Estimates, from a fitted model

# ML-estimated fundamental band gap [eV]; ML-estimated characteristic Debye temperature [kelvins]
Cu0.95K0.05SiH2O4 = 3.76 487
Na0.3Yb0.7CaIrH6 = 1.69 341
Zn0.2Be0.8Cl2 = 7.03 224
ZrCs2PbSe4 = 1.68 136
Ba0.96Mn0.04Te (Fm-3m) = 2.99 167
In0.15Al0.85Sb (F-43m) = 1.57 274
ScRu4LiO10 = 0.47 483
Si0.99TePb0.01 = 0.92 223
SrNb2P1.6S0.4O11 = 3.29 444
Dy2MgSb2Mo3O14 = 2.25 352
Ba3Sc2S7 = 2.13 280
Ba4Pb3O10 = 1.47 310
Be0.53Zn0.47O = 5.29 654
CsH3C2S3 = 3.91 170
Au2Os2O7 = 0.86 224
KLaSnS4 = 2.73 204
GaAs0.19Sb0.81 = 0.65 281
Na2Al2Fe2O7 = 2.60 498
Cu2SeO = 1.09 215
CsGdBr3 = 1.56 131
AgKNd2Se4 (Cmcm) = 1.80 208
Cu1.9Ag0.1ZnSnSe4 = 1.00 245
HfVN3 = 1.39 434
B2Pb2O5 = 3.77 250
CuSc(PSe3)2 = 1.52 192
SrGaBO3F2 = 6.15 428
CdGa4Sb4S = 0.82 245
Zn0.19In1.81O3 = 3.56 417
Ag0.8K0.2Hg2VO4 = 2.37 201
Mn0.08TePb0.92 = 0.40 167
SiAg2HgSe4 = 1.55 168
In0.75Al0.25As = 0.95 267